Estimates, from a fitted model

Columns: ML-estimated average volume per atom [Å^3]; ML-estimated bulk modulus B [GPa]; ML-estimated Young's modulus [GPa]; ML-estimated Debye temperature [kelvin]; ML-estimated highest phonon frequency [cm⁻¹]
Ba6Y2Fe3P4O21 14.42 96 110 388 1036
PC4S4Cs4Cl2F6 24.9 9.6 12 135 1385
CaV0.9Ta0.1BiO5 14.76 57 77 321 908
K2TiGeO5 (P4/nmm) 14.90 66 90 435 902
SmB0.7Si1.3Rh 16.22 138 190 384 640
Cs5P5S12 30.4 11.1 14 136 617
CaAsTe 27.4 41.1 62 233 247
Ag6B3BiO9 13.15 71 52 238 1282
Mn0.36Zn0.64TiO3 (#148) 10.79 174 180 524 725
InSn2H5 17.40 14.9 24 190 1917
Cs3RbSbPSe6 36.4 13.6 17 123 404
Gd6Rh2Ga 25.5 58 60 178 174
MgBaV4Ga 19.49 65 90 286 358
SrAl2S4 (strontium thioaluminate) 23.3 41.8 62 337 508
ZnCd2H16Cl6O8 12.32 21.8 26 266 2940
KNi2Mo2H6C2O10 11.40 46.0 61 368 2596